Machine-learning estimates, not calculations

film of copper (100) [Fm-3m] on LaMg2 (111) [Fd-3m]; ML-predicted r²SCAN+rVV10; interface separation energy 2.44 J/m²
film of zirconium (10-11) [P63/mmc] on aluminum (110) [Fm-3m]; ML-predicted r²SCAN+rVV10; interface separation energy 3.24 J/m²
film of scandium diboride (11-20) [P6/mmm] on silver subfluoride (01-11) [P-3m1]; ML-predicted r²SCAN+rVV10; interface separation energy 2.65 J/m²
film of molybdenum (111) [Im-3m] on titanium (0001) [P63/mmc]; ML-predicted r²SCAN+rVV10; interface separation energy 5.26 J/m²
Fd-3m LaPt2(110) on Fd-3m NdMg2(110); ML-predicted r²SCAN+rVV10; interface separation energy 2.67 J/m²
film of dicobalt boride (211) [I4/mcm] on copper aluminum disulfide (110) [I-42d]; ML-predicted r²SCAN+rVV10 (remark: this method failed a lab check: work of separation); interface separation energy 1.67 J/m²
film of tin (110) [I41/amd] on lithium antimonide (111) [Fm-3m]; ML-predicted r²SCAN+rVV10 (remark: this method failed a lab check: work of separation); interface separation energy 0.69 J/m²
film of cadmium selenide (111)A [F-43m] on silica (101) [I-42d]; ML-predicted r²SCAN+rVV10; interface separation energy 1.33 J/m²
film of Pd2B (110) [Pnnm] on magnesium ditelluride (100) [Pa-3]; ML-predicted r²SCAN+rVV10 (remark: this method failed a lab check: work of separation); interface separation energy 1.18 J/m²
film of molybdenum disulfide (0001) [P63/mmc] on titanium dioxide (101) [P42/mnm]; ML-predicted r²SCAN+rVV10; interface separation energy 0.34 J/m²
film of Co2FeAl (100) [Fm-3m] on TiRe (100) [Pm-3m]; ML-predicted r²SCAN+rVV10; interface separation energy 4.63 J/m²
TiN(001) on C-ended Ti3AlC(111) (antiperovskite structure); ML-predicted r²SCAN+rVV10 (remark: this method has passed no lab check, and failed one on pairs that react); work of interfacial separation per unit area 2.4 J/m²